Values estimated by a neural network for materials that may not exist (not first-principles results).

| compound | symmetry | system | method | remark | result |
|---|---|---|---|---|---|
| Ba3Am2Ta2O12 | C2/c | (111) surface | ML-r²SCAN | - | ΔE_ads(NH₃) at the r²SCAN level -1.2 eV |
| non-crystalline La₃₈Ag₃₁Te₃₁ (at.%) | - | - | ML-r²SCAN | a learned potential made the glass | dielectric constant κ (static) 22 |
| K4ZrTe4 | P21/c | - | ML-HSE06 | - | high-frequency relative permittivity 4.0 |
| K₀.₅Ag₀.₅Ta₀.₇₅Nb₀.₂₅O₃/BaSnO₃ interface grown on SrZrO₃(001) | - | - | an ML model of a dielectric-dependent hybrid + spin-orbit coupling | this method failed a lab check | ΔEc (BaSnO₃ relative to K₀.₅Ag₀.₅Ta₀.₇₅Nb₀.₂₅O₃) -0.6 eV |
| LaH₂–GaAs(110) interface | - | - | ML-r2SCAN with HSE06 band edges | this method failed a lab check | n-type Schottky barrier height 0.5 eV |
| trigonal KNaZr₄N₆ | No. 164 | - | ML-r²SCAN | - | E_f -1.6 eV per atom |
| inverse perovskite Sr₃GeO | No. 62 | - | ML-r2SCAN+rVV10 | - | E_f -1.7 eV per atom |
| Pm-3n Mo3Ga(110) on R-3 CaPtF6(11-20) | - | - | ML-r2SCAN+rVV10 | this method failed a lab check | separation work 4.1 J/m^2 |
| cubic TaAuGe (201) surface | No. 198 | - | ML-PBEsol | - | work function 4.6 eV |
| monoclinic H₁₁C₉S₂NO₆ | No. 12 | - | ML-HSE06 | - | predicted energy band gap 3.9 eV |
| monoclinic SrPb₂BiAuS₅ | No. 8 | - | ML-r²SCAN | - | effective mass of electrons 0.3 m_e |
| LaBiSe | Pnma | Bi and La on each other's sites, charge: 0 | ML-r²SCAN | - | close anti-site pair energy 3.8 eV |
| non-crystalline In₃₈Te₃₉Se₂₃ (at.%) | - | - | ML-r2SCAN with HSE06's shift | a learned potential made the glass; this method failed a lab check | predicted band gap energy by the Tauc method 1.0 eV |
| tetragonal K₅NaMoSe₂O₇ | No. 123 | - | ML-r2SCAN+rVV10 | - | predicted energy band gap 1.7 eV |
| LuMnBO5 | P21/c | at 300 K | ML-r2SCAN+U | - | isotopically pure lattice thermal conductivity 10 W m-1 K-1 |
| triclinic PtBrCl (100) surface | No. 2 | - | ML-r2SCAN+rVV10 | - | ionization potential 6.3 eV |